According to ML-r2SCAN with HSE06 band edges, substitutional Pt on the Ag site (Pt<sub>Ag</sub>) in AgRhO<sub>2</sub> in R-3m (at the allowed chemical potentials that minimize its formation energy) (remark: further charges may be stable) has a formation energy with Fermi level in mid gap of 1.8 eV. According to ML-r2SCAN with HSE06 band edges, substitutional Sc on the Ag site (Sc<sub>Ag</sub>) in pirquitasite (Ag<sub>2</sub>ZnSnS<sub>4</sub>) in I-4 (at the allowed chemical potentials that minimize its formation energy) (remark: further charges may be stable) has a formation energy with Fermi level in mid gap of 1.6 eV. According to an ML model of the study of a defect (r2SCAN, against HSE06's band edges), interstitial Na (Na<sub>i</sub>) in HfGeO<sub>4</sub> in P2<sub>1</sub>2<sub>1</sub>2<sub>1</sub> (remark: further charges may be stable) has a defect's formation energy in mid-gap, under the growth that favours it of 2.8 eV. According to an ML model of the study of a defect (r2SCAN, against HSE06's band edges), substitutional P on the Si site (P<sub>Si</sub>) in ordered BeSn<sub>0.5</sub>Si<sub>0.5</sub>As<sub>2</sub> in I-4 (remark: further charges may be stable) has a defect's formation energy in mid-gap, under the growth that favours it of 1.1 eV. At the ML model of the study of a defect (r2SCAN, against HSE06's band edges) level, an O vacancy defect (v<sub>O</sub>) in Cs<sub>2</sub>Pd<sub>3</sub>O<sub>4</sub> in Fmmm (remark: further charges may be stable) shows a defect's formation energy in mid-gap, under the growth that favours it of 1.4 eV. According to ML-r2SCAN+rVV10 with HSE06 band edges, interstitial H in Ba3SbAs in P63/mmc (in the growth that favours it most) (remark: further charges may be stable) has a formation energy with Fermi level in mid gap of 0.8 eV. At the ML model of the study of a defect (r2SCAN+rVV10, against HSE06's band edges) level, interstitial H (H<sub>i</sub>) in BaCdSe<sub>2</sub> in P-4m2 (remark: further charges may be stable) shows a defect's formation energy in mid-gap, under the growth that favours it of 1.4 eV. According to ML-r2SCAN with HSE06 band edges, substitutional Si on the In site (Si<sub>In</sub>) in ZnInGaO<sub>4</sub> in R3m (at the allowed chemical potentials that minimize its formation energy) (remark: further charges may be stable) has a formation energy with Fermi level in mid gap of -0.2 eV. According to ML-r2SCAN with HSE06 band edges, substitutional Zr on the Te site (Zr<sub>Te</sub>) in Li<sub>4</sub>MgTeO<sub>6</sub> in C2 (at the allowed chemical potentials that minimize its formation energy) (remark: further charges may be stable) has a formation energy with Fermi level in mid gap of 1.9 eV. At the ML-r2SCAN with HSE06 band edges level, a Sr vacancy defect (v<sub>Sr</sub>) in Sr<sub>12</sub>Hf<sub>4</sub>Sb<sub>3</sub>Te<sub>2</sub>As<sub>3</sub>O<sub>9</sub> in P3m1 (at the allowed chemical potentials that minimize its formation energy) (remark: further charges may be stable) shows a formation energy with Fermi level in mid gap of 0.9 eV. According to ML-r2SCAN with HSE06 band edges, N on Nb's site in YNbO4 in I41/a (in the growth that favours it most) (remark: further charges may be stable) has a formation energy with Fermi level in mid gap of 4.5 eV. At the ML model of the study of a defect (r2SCAN+rVV10, against HSE06's band edges) level, Te on I's site in AcH2I in P-3m1 (remark: further charges may be stable) shows a defect's formation energy in mid-gap, under the growth that favours it of 2.5 eV.